Predictions of a model fitted to DFT (not first-principles results):

We ran ML-r2SCAN+rVV10 with HSE06 band edges on Mo(110) on LaGaO3(120) (orthorhombic perovskite structure) and found that its Ec − EF at the interface is 1.95 eV.
When RhTe2 in contact with β-Ga2O3 (001) is calculated with ML-DFT-r2SCAN, the interfacial energy is 1.48 J/m2.
When the BiAlxY1−xO3 (x = 0.75)/SrHfO3 heterojunction, pseudomorphic on LaYO3(001) is calculated with an ML model of a dielectric-dependent hybrid + SOC (remark: this method failed a lab check), the valence-band offset (BiAl0.75Y0.25O3 minus SrHfO3) is 0.91 eV.
We ran ML-DFT-r2SCAN on intermetallic IrRh6Ag18Cu7 in #155 and found that its E_f is 0.12 eV atom⁻¹.
We ran ML-DFT-r2SCAN on Ca4AsNSe in I4mm and found that its B0 is 57 GPa.
When cesium potassium yttrium iodide (Cs2KYI6) in #225 is calculated with ML-DFT-r2SCAN, the B0 is 13.5 GPa.
When intermetallic Ca3Sn2Au8 in #225 is calculated with ML-DFT-r2SCAN, the estimated VBM–CBM gap is 0.00 eV.
When C and Mn on each other's sites in Cs2MnAl(CN)6 in Fm-3m (charge: 0) is calculated with ML-DFT-r2SCAN, the defect formation energy E_form of a closely spaced antisite pair is 5.11 eV.